1. Cu2CdSnTe3S (Cm, No. 8), H interstitial, under the most favorable growth conditions for the defect: ML-r²SCAN+rVV10 with HSE06 band edges (remark: further charges may be stable) formation energy ΔEf with the Fermi level at the center of the bandgap 1.6 eV
2. Cu3In2GaSe6 (C2, No. 5), Mg replacing Cu: an ML model of the study of a defect (r²SCAN, against HSE06's band edges) (remark: further charges may be stable) formation energy of the defect with the Fermi level at mid-gap, under growth conditions that favour it 0.1 eV
3. Lu8Ga3B21O48 (P21/c, No. 14), I replacing O, under the most favorable growth conditions for the defect: ML-r²SCAN with HSE06 band edges (remark: further charges may be stable) formation energy ΔEf with the Fermi level at the center of the bandgap 4.1 eV
4. Ba3ScBi3 (Cmce, No. 64), Mg replacing Sc: an ML model of the study of a defect (r²SCAN+rVV10, against HSE06's band edges, with one trapped carrier's self-interaction removed) (remark: further charges may be stable) formation energy of the defect with the Fermi level at mid-gap, under growth conditions that favour it 0.3 eV
5. BaCuSi2P3 (P21/m, No. 11), N replacing P, under the most favorable growth conditions for the defect: ML-r²SCAN with HSE06 band edges (remark: further charges may be stable) formation energy ΔEf with the Fermi level at the center of the bandgap 1.9 eV
6. GdAg2FeO4 (P-3m1, No. 164), O vacancy: an ML model of the study of a defect (r²SCAN, against HSE06's band edges) (remark: further charges may be stable) formation energy of the defect with the Fermi level at mid-gap, under growth conditions that favour it 2.7 eV
7. C13H10BrNO2 (P-1, No. 2), C vacancy, under the most favorable growth conditions for the defect: ML-r²SCAN with HSE06 band edges (remark: further charges may be stable) formation energy ΔEf with the Fermi level at the center of the bandgap 0.4 eV
8. Zn7CoSe8 (F-43m, No. 216), C interstitial, under the most favorable growth conditions for the defect: ML-r²SCAN with HSE06 band edges (remark: further charges may be stable) formation energy ΔEf with the Fermi level at the center of the bandgap 5.2 eV